Output of a DFT surrogate for materials that may not exist (not calculations):

- chromium(110)/β-gallia-structured gallium oxide (010) stack: ML-r2SCAN+rVV10 with HSE06 band edges n-type SBH 0.5 eV
- ThMnAsN in P4/nmm, No. 129: ML-r²SCAN incompressibility 82 GPa
- Sc₂HfZn in P4/mmm, No. 123: ML-r²SCAN modulus of rigidity (G) 46 GPa
- Sn₂CeO₆ in Pnnm, No. 58, (101) surface plane: an ML model of the study of adsorption in HSE06 (starting from r2SCAN's structures) energy of adsorption of CO from the Heyd–Scuseria–Ernzerhof (HSE06) functional -0.6 eV
- CaRh2Al2 in P4/nmm: ML-HSE06 estimated E_g 0.0 eV
- H-doped Rh at 800 K: ML-r²SCAN grain-boundary segregation free energy ΔG_seg -0.4 eV
- K2CdPb in Cmcm: ML-r²SCAN modulus of rigidity (G) 8 GPa
- ErSb on AlN(000-1): ML-r2SCAN with HSE06 band edges (remark: this method failed a lab check; 4f levels left out) n-type SBH 2.3 eV
- interface of barium stannate with strontium hafnate on Ba₀.₅Pb₀.₅Hf₀.₅Ti₀.₅O₃(001): an ML model of a dielectric-dependent hybrid + spin-orbit coupling (remark: this method failed a lab check) conduction band lineup (SrHfO₃ measured from BaSnO₃) 3.2 eV
- AuPb₃ on top of AlGaN₂(0001): ML-r2SCAN with HSE06 band edges (remark: this method failed a lab check) n-type SBH 1.5 eV
- amorphous HfO₂–Ta₂O₅–La₂O₃ (90.1 mol% HfO₂, 5.5 mol% Ta₂O₅, 4.4 mol% La₂O₃): ML-r2SCAN with HSE06's shift (remark: a learned potential made the glass; this method failed a lab check) estimated Tauc gap 5.2 eV
- K₃AsO₄ in P6₃, No. 173: ML-r²SCAN modulus of rigidity (G) 16 GPa